Calculated results with some random noise added

When one N atom in an interstitial position next to Sc at a site normally held by Ga in wurtzite GaN is calculated with approximate HSE06, the charge-neutral pair binding energy is 0.14 eV. We ran approximate HSE06 on the S_N substitutional defect next to substitutional Li on the Al site in wurtzite AlN [P63mc] and found that its thermodynamic charge transition level (+2/+1) from the valence band is 0.45 eV. When Al on Si's site next to S on O's site in α-quartz SiO2 is calculated with approximate HSE06, the fixed-charge binding energy (q = +2) is 3.65 eV. When migration of interstitial carbon in HfO2 [P21/c] (monoclinic, charge -2) is calculated with approximate HSE06, the long-range migration barrier (within the (1 0 0) plane) is 2.12 eV. We ran approximate HSE06 on a complex of Pt on the Si sublattice and B occupying one Si site at nearest-neighbour separation in silicon and found that its binding energy (positive if they attract) (B_Si(-1) + Pt_Si(+2) → B_Si–Pt_Si(+1)) is 0.73 eV. We ran approximate HSE06 on B on C's site next to interstitial H in 4H-SiC and found that its binding energy with the Fermi level at the conduction band's bottom is -0.58 eV. We ran approximate HSE06 on a nearest-neighbor pair of Mg replacing an Al atom and Ca on the Al site in alpha-Al2O3 [R-3c] (remark: the host may rearrange around Ca_Al–Mg_Al(+1)) and found that its binding energy (positive if they attract) (Ca_Al(+1) + Mg_Al(0) → Ca_Al–Mg_Al(+1)) is 0.83 eV.